Estimates, from a fitted model

For each compound: ML-estimated energy of formation [eV/atom]; ML-estimated elastic modulus E [GPa]
Cs(SbTe)2 -0.48 24.8
Cl4Sn -1.07 11.8
GaK -0.18 20.7
SiV2 -0.55 271
Rb2ReBr6 -1.23 18.1
Gd0.1Sm0.9CoO2.982 -2.62 241
K2O5Tb2 (No. 33) -2.91 103
Gd6ReS12 -1.95 92
Mg24Zr5 -0.03 69
Cs2S3Sn -1.16 17.3
CoLi2O2 -1.77 114
HfTe2O8 -1.81 216
SbZn2 -0.04 45.9
CdCs2H4 -0.23 19.3
F18Gd3K5Mn2 -3.63 64
Eu4O11Ru4 -2.24 182
Sr3O4 -2.72 111
Br2IRb (No. 166) -1.12 12.4
BrNi3Rb -0.49 51
Si3Os -0.18 267
PSi12 -0.08 148
OSe -0.55 27.5
AlPW (No. 63) -0.45 263
Ga4Ni2Y5 -0.67 104